These calculated values have been blurred a little, so none is exact.

The approximate r2SCAN+rVV10 with HSE06 band edges data give the valence offset (film less substrate) for Fm-3m K2SiF6(111) on R-3 In6WO12(0001) as about -2.37 eV.
The approximate r2SCAN+rVV10 with HSE06 band edges valence offset (film less substrate) for trigonal BaSb2O6(11-20)/tetragonal Cu2ZnSiTe4(001) is -4.1 eV.
Estimated valence offset (film less substrate) for rhombohedral Ba2BiSbO6(10-14)/tetragonal LaOF(100) (approximate r2SCAN+rVV10 with HSE06 band edges): about 0.53 eV.
Checked the approximate r2SCAN+rVV10 with HSE06 band edges valence offset (film less substrate) for R-3m Sb2Te3(0001) on C2/c BiVO4(010) and got about 2.69 eV.
The valence offset (film less substrate) obtained with approximate r2SCAN+rVV10 with HSE06 band edges for cubic KI(110)/rhombohedral GeTe(11-20) is about -1.8 eV.
The approximate r2SCAN+rVV10 with HSE06 band edges value of the valence offset (film less substrate) for cubic ZnAl2O4(110)/tetragonal Ga2AsP(100) [zincblende (110)] is about -3.99 eV.
